Approximate values from a learned model for known or invented materials (not calculations)

With ML-r²SCAN with HSE06's shift, we obtain for a-Pb25Al24O30.6N20.4 (remark: a learned potential made the glass; this method failed a lab check) a predicted Tauc band gap of 2.8 eV.

With ML-DFT-r2SCAN, we obtain for Co2MnGe3Te3 (C2/c, no. 15) an effective mass (holes) of 0.6 mₑ.